Rough figures, taken from calculations and perturbed at random

Within approximate HSE06, a complex of substitutional Fe on the Ga sublattice and the N vacancy in wurtzite GaN [P63mc] is found to have a +1/0 level relative to the VBM of 1.28 eV.
Sn on Si's site next to Te on Si's site in diamond cubic Si [Fd-3m] was studied in approximate HSE06, where its thermodynamic +1/0 level above the valence band equals 1.22 eV.
C on O's site next to a vacancy of O in monoclinic HfO2 [P21/c] was studied in approximate HSE06, where its location of ε(0/-1) above the valence band edge equals 4.22 eV.
Within approximate HSE06, the Ge_Ga substitutional defect immediately neighbouring O at an interstitial site in monoclinic Ga2O3 is found to have a ε(+1/-1) above the valence band maximum of 3.08 eV.
Within approximate HSE06, an As vacancy in zinc-blende GaAs [F-43m] (remark: v_As can rearrange into a lower defect) is found to have a ε(+3/+1) − E_V of -0.05 eV.
The Zr_In-V_O complex in bixbyite In2O3 [Ia-3] was studied in approximate HSE06, where its (+3/+2) level measured from the valence band maximum equals 2.13 eV.
Within approximate HSE06, Y on the Al sublattice as a nearest neighbour of the Y-on-Al substitution in alpha-Al2O3 [R-3c] is found to have a ε(+2/+1) − E_V of 0.67 eV.
A nearest-neighbor pair of substitutional S on the C sublattice and Be in place of one Si atom in 4H-SiC was studied in approximate HSE06, where its E(+1/0) − E_VBM equals 0.16 eV.
Within approximate HSE06, substitutional Ti on the Mo site and substitutional F on the S site side by side in bulk 2H-MoS2 is found to have a location of ε(0/-1) above the valence band edge of 0.19 eV.
A complex of C at an O site and Si substituting for Zr in monoclinic ZrO2 was studied in approximate HSE06, where its +3/+2 ionization level above the VBM equals 2.76 eV.
Within approximate HSE06, a complex of a silicon atom occupying an indium site and a phosphorus vacancy in ZB InP (remark: at or just beyond a band edge in HSE06) is found to have a thermodynamic 0/-1 level above the valence band of 1.48 eV.
Substitutional Si on the Al site immediately neighbouring one C atom in place of a host N atom in wurtzite AlN was studied in approximate HSE06, where its location of ε(+1/0) above the valence band edge equals 1.01 eV.
Within approximate HSE06, S on O's site next to a vacancy of Si in α-quartz SiO2 [P3221] (remark: S_O–v_Si(-4) may not be converged) is found to have a transition level above valence band (-2/-4) of 7.38 eV.
Carbon on the boron site paired with substitutional sulfur on the nitrogen sublattice in c-BN was studied in approximate HSE06 (remark: C_B–S_N(0) can rearrange into a lower defect; C_B–S_N can rearrange into a lower defect), where its +1/0 level, VBM-referenced equals 4.14 eV.
The Be_Ga-H_i pair in zinc-blende GaSb [F-43m] was studied in approximate HSE06 (remark: at or just beyond a band edge in HSE06), where its energy of the 0/-2 transition above the valence band top equals 1.25 eV.
The N_O-W_In complex in InGaZnO4 [P2/m] (an ordered alloy) was studied in approximate HSE06 (remark: N_O–W_In(+5) is lower with its parts further apart; the host may rearrange around N_O–W_In(+5); N_O–W_In(+5) may not be converged), where its +5/+2 level, VBM-referenced equals 0.15 eV.